At the ML model of the study of a defect (r2SCAN, against HSE06's band edges, with one trapped carrier's self-interaction removed) level, substitutional Pd on the Si site in cubic perovskite SrSiO$_{3}$ (remark: further charges may be stable) shows a formation energy of the defect with the Fermi level at mid-gap, under growth conditions that favour it of -0.28 eV.
At the ML-r2SCAN with HSE06 band edges level, Al on Ge's site in Al2GeO5 [Cmcm] (in the growth that favours it most) (remark: further charges may be stable) shows an E$_{form}$ (E$_{F}$ at midgap) of -0.13 eV.
At the ML-r2SCAN with HSE06 band edges level, interstitial Sb in orthorhombic BaLaSbO$_{5}$ [#62] (at the defect's most favorable μ limit) (remark: further charges may be stable) shows an E$_{form}$ (E$_{F}$ at midgap) of 3.59 eV.
According to an ML model of the study of a defect (r2SCAN, against HSE06's band edges, with one trapped carrier's self-interaction removed), Au at an interstitial site in rhombohedral In$_{6}$WO$_{12}$ [#148] (remark: further charges may be stable) has a formation energy of the defect with the Fermi level at mid-gap, under growth conditions that favour it of 3.15 eV.
At the ML-r2SCAN with HSE06 band edges level, substitutional Pm on the Ca site in cubic Ca$_{6}$HfO$_{8}$ [#225] (at the defect's most favorable μ limit) (remark: further charges may be stable) shows an E$_{form}$ (E$_{F}$ at midgap) of -1.24 eV.
According to ML-r2SCAN+rVV10 with HSE06 band edges, S on the Cd site in rhombohedral MgCdS$_{2}$ [#155] (at the defect's most favorable μ limit) (remark: further charges may be stable) has an E$_{form}$ (E$_{F}$ at midgap) of 1.94 eV.
According to ML-r2SCAN with HSE06 band edges, substitutional Mo on the Ag site in tetragonal AgZn$_{2}$InS$_{4}$ [#121] (at the defect's most favorable μ limit) (remark: further charges may be stable) has an E$_{form}$ (E$_{F}$ at midgap) of 2.46 eV.
At the ML-r2SCAN+rVV10 with HSE06 band edges level, substitutional vanadium on the Al site in tetragonal InAlSb$_{2}$ [#122] (at the defect's most favorable μ limit) (remark: further charges may be stable) shows an E$_{form}$ (E$_{F}$ at midgap) of 1.14 eV.
At the ML-r2SCAN with HSE06 band edges level, substitutional Zr on the Nb site in orthorhombic CuNbS$_{3}$ [#62] (at the defect's most favorable μ limit) (remark: further charges may be stable) shows an E$_{form}$ (E$_{F}$ at midgap) of 0.57 eV.
According to an ML model of the study of a defect (r2SCAN, against HSE06's band edges), substitutional Sn on the Ga site in monoclinic Ga$_{2}$O$_{3}$ [#12] (remark: further charges may be stable) has a formation energy of the defect with the Fermi level at mid-gap, under growth conditions that favour it of -0.73 eV.
According to ML-r2SCAN with HSE06 band edges, a magnesium dopant on a sodium site in Na$_{4}$S$_{5}$U [#87] (in the growth environment that most promotes this defect) (remark: further charges may be stable) has an E$_{form}$ (E$_{F}$ at midgap) of -0.13 eV.
According to ML-r2SCAN+rVV10 with HSE06 band edges, H at an interstitial site in rhombohedral Ge$_{8}$Te$_{7}$Se [#160] (at the defect's most favorable μ limit) (remark: further charges may be stable) has an E$_{form}$ (E$_{F}$ at midgap) of 1.65 eV.
At the ML model of the study of a defect (r2SCAN+rVV10, against HSE06's band edges) level, Ag at an interstitial site in rhombohedral TiS$_{2}$ [#166] (remark: further charges may be stable) shows a formation energy of the defect with the Fermi level at mid-gap, under growth conditions that favour it of 0.35 eV.
At the ML-r2SCAN with HSE06 band edges level, substitutional Cl on the O site in monoclinic CaH$_{2}$P$_{2}$O$_{7}$ [#15] (at the defect's most favorable μ limit) (remark: further charges may be stable) shows an E$_{form}$ (E$_{F}$ at midgap) of 2.01 eV.
According to ML-r2SCAN with HSE06 band edges, Mg on the Pb site in triclinic MgPdPbO$_{5}$ [#2] (at the defect's most favorable μ limit) (remark: further charges may be stable) has an E$_{form}$ (E$_{F}$ at midgap) of 2.37 eV.
At the ML model of the study of a defect (r2SCAN+rVV10, against HSE06's band edges) level, Ag at an interstitial site in cubic In$_{7}$GaSb$_{8}$ [#216] (remark: further charges may be stable) shows a formation energy of the defect with the Fermi level at mid-gap, under growth conditions that favour it of 0.78 eV.
According to ML-r2SCAN+rVV10 with HSE06 band edges, substitutional F on the Se site in orthorhombic BaLaAuSeS$_{2}$ [#63] (at the defect's most favorable μ limit) (remark: further charges may be stable) has an E$_{form}$ (E$_{F}$ at midgap) of 2.03 eV.
According to ML-r2SCAN with HSE06 band edges, Bi on K's site in KBiTi2O6 [I4mm] (in the growth that favours it most) (remark: further charges may be stable) has an E$_{form}$ (E$_{F}$ at midgap) of -0.92 eV.
At the ML model of the study of a defect (r2SCAN, against HSE06's band edges) level, H at an interstitial site in cubic HgAl$_{2}$O$_{4}$ [#227] (remark: further charges may be stable) shows a formation energy of the defect with the Fermi level at mid-gap, under growth conditions that favour it of 0.81 eV.
At the ML-r2SCAN+rVV10 with HSE06 band edges level, Te vacancy in AgCuZnSnTe4 [C2/c] (in the growth that favours it most) (remark: further charges may be stable) shows an E$_{form}$ (E$_{F}$ at midgap) of 1.63 eV.
At the ML model of the study of a defect (r2SCAN, against HSE06's band edges) level, substitutional Sb on the Sn site in tetragonal Cd$_{2}$SnSiP$_{4}$ [#82] (remark: further charges may be stable) shows a formation energy of the defect with the Fermi level at mid-gap, under growth conditions that favour it of 1.00 eV.
At the ML model of the study of a defect (r2SCAN+rVV10, against HSE06's band edges) level, substitutional O on the S site in cubic As$_{4}$S$_{6}$ [#227] (remark: further charges may be stable) shows a formation energy of the defect with the Fermi level at mid-gap, under growth conditions that favour it of 0.39 eV.
At the ML-r2SCAN with HSE06 band edges level, S on the As site in monoclinic Sr$_{3}$As$_{2}$S$_{6}$ [#15] (at the defect's most favorable μ limit) (remark: further charges may be stable) shows an E$_{form}$ (E$_{F}$ at midgap) of 1.11 eV.
At the ML model of the study of a defect (r2SCAN+rVV10, against HSE06's band edges) level, H at an interstitial site in monoclinic Sn$_{3}$O$_{2}$F$_{2}$ [#15] (remark: further charges may be stable) shows a formation energy of the defect with the Fermi level at mid-gap, under growth conditions that favour it of 1.44 eV.
According to an ML model of the study of a defect (r2SCAN+rVV10, against HSE06's band edges), P at an interstitial site in orthorhombic CaZn$_{3}$S$_{4}$ [#36] (remark: further charges may be stable) has a formation energy of the defect with the Fermi level at mid-gap, under growth conditions that favour it of 2.09 eV.
At the ML-r2SCAN with HSE06 band edges level, substitutional Mg on the Sr site in double perovskite Sr$_{2}$InNbO$_{6}$ [#14] (at the defect's most favorable μ limit) (remark: further charges may be stable) shows an E$_{form}$ (E$_{F}$ at midgap) of 1.49 eV.
According to ML-r2SCAN with HSE06 band edges, interstitial Sn in tetragonal CaSnAs$_{2}$ [#122] (at the defect's most favorable μ limit) (remark: further charges may be stable) has an E$_{form}$ (E$_{F}$ at midgap) of 1.86 eV.
At the ML-r2SCAN+rVV10 with HSE06 band edges level, substitutional Li on the Cd site in tetragonal MgHg$_{2}$CdTe$_{4}$ [#121] (at the defect's most favorable μ limit) (remark: further charges may be stable) shows an E$_{form}$ (E$_{F}$ at midgap) of 0.29 eV.
According to ML-r2SCAN with HSE06 band edges, Ga on In's site in Zn2InGaAs2S2 [P-1] (in the growth that favours it most) (remark: further charges may be stable) has an E$_{form}$ (E$_{F}$ at midgap) of -0.03 eV.
At the ML-r2SCAN with HSE06 band edges level, substitutional Pm on the Ag site in tetragonal AgCuHgGeS$_{4}$ [#82] (at the defect's most favorable μ limit) (remark: further charges may be stable) shows an E$_{form}$ (E$_{F}$ at midgap) of 1.65 eV.
According to ML-r2SCAN with HSE06 band edges, an As vacancy in monoclinic AlAs [#14] (at the defect's most favorable μ limit) (remark: further charges may be stable) has an E$_{form}$ (E$_{F}$ at midgap) of 2.78 eV.
According to ML-r2SCAN with HSE06 band edges, Sr on the Hf site in orthorhombic Sr$_{2}$HfO$_{4}$ [#55] (at the defect's most favorable μ limit) (remark: further charges may be stable) has an E$_{form}$ (E$_{F}$ at midgap) of 0.39 eV.